Machine-learning estimates, not calculations

Calculations on vanadium hopping between interstitial positions in zirconium oxide in P42/nmc, tetragonal (tetragonal, doubly positive) with estimated HSE06 yield a migration barrier of 2.43 eV.
With estimated HSE06, we obtain for oxygen-vacancy-assisted migration of oxygen-site arsenic in yttrium(III) oxide in Ia-3, cubic (bixbyite, singly positive) a migration barrier of 2.22 eV.
With surrogate HSE06, we obtain for zinc-vacancy-assisted migration of zinc-site tungsten in zinc telluride (net charge 0) a migration barrier of 1.89 eV.
With surrogate HSE06, we obtain for W migration by the vacancy mechanism in BeO in P63mc (wurtzite, on Be's site, paired with a vacancy of Be, charge +2) a migration barrier of 3.29 eV.
With estimated HSE06, we obtain for yttrium hopping between interstitial positions in zinc monoxide (triply positive) a migration barrier of 1.11 eV.
Calculations on Ta migration by the vacancy mechanism in SiC in F-43m (3C, on C's site, paired with a vacancy of C, charge +2) with ML-predicted r2SCAN yield a migration barrier of 5.02 eV.
Calculations on nitrogen-vacancy-assisted migration of nitrogen-site iodine in gallium mononitride (triply positive) with ML-HSE06 yield a migration barrier of 4.1 eV.
With ML-predicted r2SCAN, we obtain for scandium-vacancy-assisted migration of scandium-site arsenic in scandium(III) oxide in Ia-3, cubic (bixbyite, triply negative) a migration barrier of 2.52 eV.
With ML-r2SCAN, we obtain for silicon hopping between interstitial positions in dicopper oxide in Pn-3m, cubic (cuprite, doubly positive) a migration barrier of 0.76 eV.
With ML-predicted r2SCAN, we obtain for palladium hopping between interstitial positions in hafnium dioxide in P21/c, monoclinic (monoclinic, doubly positive) a migration barrier of 3.73 eV.
Calculations on carbon-vacancy-assisted migration of carbon-site tin in titanium(IV) carbide in Fm-3m, cubic (rock-salt) with ML-estimated r2SCAN yield a migration barrier of 5.6 eV.
Calculations on P migration by the interstitial mechanism in Al2O3 in R-3c (corundum, charge +1) with ML-estimated HSE06 yield a migration barrier of 1.92 eV.
With estimated r2SCAN, we obtain for yttrium hopping between interstitial positions in strontium titanium oxide in I4/mcm, tetragonal (tetragonal, triply positive) a migration barrier of 1.65 eV.
Calculations on Ga migration by the interstitial mechanism in C in Fd-3m (diamond-cubic, charge -1) with estimated HSE06 yield a migration barrier of 4.2 eV.
With ML-predicted r2SCAN, we obtain for Cl migration by the interstitial mechanism in HfSiO4 in I41/amd (zircon-type, charge +3) a migration barrier of 1.23 eV.
Calculations on silver hopping between interstitial positions in silicon(IV) oxide in P3221, trigonal (α-quartz, doubly positive) with estimated HSE06 yield a migration barrier of 0.2 eV.
Calculations on titanium-vacancy-assisted migration of titanium-site zinc in titanium(IV) oxide in P42/mnm, tetragonal (rutile, net charge -4) with ML-r2SCAN yield a migration barrier of 1.73 eV.
With ML-r2SCAN, we obtain for tantalum hopping between interstitial positions in hafnium zirconate in Pc, monoclinic (ordered ferroelectric, net charge +5) a migration barrier of 2.47 eV.
Calculations on hafnium hopping between interstitial positions in tungsten(IV) selenide in P63/mmc, hexagonal (bulk 2H, doubly positive) with ML-predicted r2SCAN yield a migration barrier of 1.8 eV.
With estimated r2SCAN, we obtain for gold-vacancy-assisted migration of gold-site rhenium in gold a migration barrier of 1.41 eV.
Calculations on sulfur hopping between interstitial positions in yttrium aluminium garnet in Ia-3d, cubic (garnet, doubly positive) with surrogate r2SCAN yield a migration barrier of 1.23 eV.
Calculations on nitrogen-vacancy-assisted migration of nitrogen-site silicon in tantalum(III) nitride in P-6m2, hexagonal (WC-type) with ML-estimated r2SCAN yield a migration barrier of 5.3 eV.